Ba5Ti2N6 (space group P-1)
functional: ML-r2SCAN with spin–orbit coupling
magnitude of the conduction-band spin splitting: 0.0 meV

CsV3O6(TeO3)2 (space group P63)
functional: ML-r2SCAN with spin–orbit coupling
magnitude of the conduction-band spin splitting: 1.6 meV

Ba3SeO2 (space group P-3m1)
functional: ML-r2SCAN with spin–orbit coupling
magnitude of the conduction-band spin splitting: 0.0 meV

Th6As2P4O27 (space group Cmce)
functional: ML-r2SCAN with spin–orbit coupling
magnitude of the conduction-band spin splitting: 0.0 meV

C12H44Cl6N6O4 (space group P-1)
functional: ML-r2SCAN with spin–orbit coupling
magnitude of the conduction-band spin splitting: 0.0 meV

Cs5BrF4 (space group C2/m)
functional: ML-r2SCAN with spin–orbit coupling
magnitude of the conduction-band spin splitting: 0.0 meV

Mg5FeF12 (space group C2/m)
functional: ML-r2SCAN with spin–orbit coupling
magnitude of the conduction-band spin splitting: 0.0 meV

Na2Ca4Al2Hg2Se9 (space group Pmn21)
functional: ML-r2SCAN with spin–orbit coupling
magnitude of the conduction-band spin splitting: 0.0 meV